At the ML-DFT-r2SCAN level, MnCoAg4Sn2 (space group Fm-3m) shows an enthalpy of formation of 0.1 eV per atom.
At the ML-DFT-r2SCAN level, AgMg2Al (space group P63/mmc, #194) shows an enthalpy of formation of -0.1 eV per atom.
At the ML-DFT-r2SCAN level, Co4Si (space group P4bm, #100) shows an enthalpy of formation of -0.1 eV per atom.
At the ML-DFT-r2SCAN level, Ca2PtRuO6 (space group C2/m, #12) shows an enthalpy of formation of -1.9 eV per atom.